Machine-learning estimates, not calculations

[surrogate r²SCAN+rVV10] film of tetragonal TiAl(101) on cubic ZrC(100): interfacial work of separation = 2.5 J m⁻²
[surrogate r²SCAN+rVV10] film of CsCl-type YAg(110) on tetragonal V8N(100): interfacial work of separation = 3.2 J m⁻²
[surrogate r²SCAN+rVV10] film of cubic AlP(110) on cubic NaF(100): interfacial work of separation = 0.5 J m⁻²
[surrogate r²SCAN+rVV10] film of tetragonal Sn(101) on tetragonal Ca4Sb2O(001) (remark: this method failed a lab check: work of separation): interfacial work of separation = 0.8 J m⁻²
[surrogate r²SCAN+rVV10] film of defect chalcopyrite ZnIn2Te4(100) on tetragonal InGaAs2(100) [zincblende (110)]: interfacial work of separation = 0.5 J m⁻²
[surrogate r²SCAN+rVV10] film of orthorhombic ScGe(010) on orthorhombic Ru2Si(010): interfacial work of separation = 3.1 J m⁻²
[surrogate r²SCAN+rVV10] Pm-3n Mo3Si(100) on Im-3m Fe(110): interfacial work of separation = 4.5 J m⁻²
[surrogate r²SCAN+rVV10] film of tetragonal NbRu(111) on tetragonal BaNb7O9(001): interfacial work of separation = 2.4 J m⁻²
[surrogate r²SCAN+rVV10] film of rhombohedral PdCoO2(01-12) on tetragonal ZnSnP2(101) (remark: this method failed a lab check: work of separation): interfacial work of separation = 1.5 J m⁻²
[surrogate r²SCAN+rVV10] film of FeSi-type PdGa(100) on cubic PbF2(111) (remark: this method failed a lab check: work of separation): interfacial work of separation = 0.6 J m⁻²
[surrogate r²SCAN+rVV10] film of pyrite-type PdSb2(111) on hexagonal LiPd(0001): interfacial work of separation = 2.1 J m⁻²
[surrogate r²SCAN+rVV10] I4/mmm Pt2Si(100) on Pm-3m LiTl(100): interfacial work of separation = 2.4 J m⁻²